Formula, Space group, System, Method, VBM depth below vacuum [eV]
trigonal Sr3RaMg8P8O32(02-21) surface, P-3, -, ML-r2SCAN, 6.33
orthorhombic GaMnGdO5(100) surface, Pbam, -, ML-r2SCAN, 5.80
monoclinic Lu2Y2B2Te6Se3(100) surface, C2, -, ML-r²SCAN+rVV10, 5.49
Sc2O3, C2/m, (20-1) surface, ML-r2SCAN, 7.16
monoclinic actinium(III) oxide(100) surface, C2/m, -, ML-r2SCAN, 4.56
zinc-blende magnesia(100) surface, -, -, ML-r²SCAN+U, 5.47
monoclinic KF3·H2O(100) surface, C2/m, -, ML-r²SCAN+rVV10, 7.72
triclinic TaBa2O5(1-10) surface, P1, -, ML-r2SCAN, 4.57
cubic Ti2Sr6O9Te(110) surface, Fm-3m, -, ML-r2SCAN, 3.97
Ba3Cr2S6, R-3c, (10-14) surface, ML-r2SCAN, 3.94
monoclinic Ti3Y2Rb2S10(100) surface, P2_1/c, -, ML-r²SCAN+U+rVV10, 4.01
cubic iron trifluoride(110) surface, Pm-3m, -, ML-r2SCAN, 9.51
hexagonal ordered W0.5Mo0.5O3(21-30) surface, P-6, -, ML-r²SCAN+U, 8.54
orthorhombic K3SbTe4(100) surface, Pnma, -, ML-r²SCAN+rVV10, 4.82
monoclinic C4H3N3O4(010) surface, P2_1/c, -, ML-r²SCAN+rVV10, 6.84
orthorhombic AuZnF3(012) surface, Pca2_1, -, ML-r²SCAN+rVV10, 6.64
orthorhombic aluminum arsenide(001) surface, Pbca, -, ML-LDA, 5.67
orthorhombic Mn3Mg10O16(011) surface, Pmmm, -, ML-r²SCAN+U, 5.56
monoclinic cesium aluminate(100) surface, C2/c, -, ML-r²SCAN+rVV10, 3.81
Al2SiSe, I-42d, (110) surface, ML-r2SCAN, 5.28
monoclinic Nb4Ca3O12Br2(110) surface, C2/c, -, ML-r2SCAN, 7.33
orthorhombic LuBO2Se(130) surface, Cmcm, -, ML-r2SCAN, 5.51
tetragonal Fe2BaSe4(001) surface, P4/nbm, -, ML-r2SCAN, 4.24
monoclinic scandium orthophosphate(201) surface, P2/c, -, ML-r2SCAN, 7.71
rhombohedral Ag2Ga9KO16(0001) surface, R-3m, -, ML-r2SCAN, 4.23
tetragonal VInMg2N4(102) surface, I-42m, -, ML-r²SCAN+rVV10, 4.58
monoclinic Mg5CaP4(100) surface, P2/m, -, ML-r2SCAN, 4.19
triclinic Zn4At6Se3Br3Cl2(001) surface, P-1, -, ML-r²SCAN+rVV10, 6.02
monoclinic HfSiSe4(011) surface, P2_1/c, -, ML-r²SCAN+rVV10, 5.93
orthorhombic ZGP(010) surface, Pna2_1, -, ML-r2SCAN, 5.47
monoclinic NiSi15Al8P8(100) surface, C2, -, ML-r2SCAN, 4.90
monoclinic ordered CdAs1.5P0.5(102) surface, P2_1, -, ML-r2SCAN, 4.93